Properties predicted by machine learning for real and hypothetical materials (not simulated directly):

We ran ML-r²SCAN+rVV10 on AgTa$_2$Te$_4$ (space group #6) and found that its interband ε$_2$ at 0.5 eV is 17. We ran ML-DFT-r2SCAN on RhPtGaAl (space group P-421m) and found that its interband ε$_2$ at 0.5 eV is 35. When SrCaMg2Al4Pt4 (space group P4/mmm) is calculated with ML-DFT-r2SCAN, the interband ε$_2$ at 0.5 eV is 71. When LaNi$_3$PtGa (space group #191) is calculated with ML-DFT-r2SCAN, the interband ε$_2$ at 0.5 eV is 66.